Estimated by a model fitted to DFT

α-Al2O3 (R-3c), Cl on O's site next to interstitial O / surrogate HSE06 / binding energy of the -1 complex 1.58 eV